hexagonal CdS (101̄0) contacted by L12 CuAu₃ (100) by ML-r2SCAN+rVV10 with HSE06 band edges (remark: this method failed a lab check) -> Schottky barrier to the conduction band 0.50 eV
Ge₀.₁₅Sb₀.₁₄Se₀.₇₁ glass by ML-r2SCAN+rVV10 (remark: a learned potential made the glass) -> density 4.54 g cm⁻³
RbNpBr6 (C2/m) by ML-r2SCAN and r2SCAN+rVV10 -> static dielectric constant κ 7.6
β-Ag₂MoO₄ (110) on a trigonal CaZn₂As₂ (101̄1) substrate, coincidence cell 3 by ML-r2SCAN+rVV10 with HSE06 band edges -> VBO (Ag₂MoO₄ relative to CaZn₂As₂) -2.15 eV
Ba₀.₅₃Te₀.₃₁Se₀.₁₆ glass by ML-DFT-r2SCAN (remark: a learned potential made the glass) -> zero-frequency dielectric constant 16.7
intermetallic Pd₂CuAu₃In₃ (#44) by ML-DFT-r2SCAN -> formation energy -0.29 eV/atom
fcc Cu, isolated Ti solute atom by ML-DFT-r2SCAN -> solution energy E_sol (elemental solute reference) 0.26 eV
Hf₅Mg₈Nb₆N₁₈ (hafnium magnesium niobium nitride) (#139) by ML-DFT-r2SCAN -> formation energy -1.47 eV/atom